Estimates, from a fitted model

Columns: ML-estimated elastic constant C11 [GPa]; ML-estimated compression modulus [GPa]; ML-estimated atomic volume [Å³ per atom]; ML-estimated Debye characteristic temperature [K]; ML-estimated thermal conductivity [W/(m K)]
Ho0.96Nd0.04In3: 92 62 24.0 187 55
LaCu: 65 47.5 24.4 170 20.1
Ti0.9In0.1O1.9615: 299 193 10.88 641 3.90
MnLu2: 91 56 24.0 186 2.51
BiCu2Fe [Fm-3m]: 118 93 15.64 200 11.7
AgBaF3: 94 57 17.26 224 1.19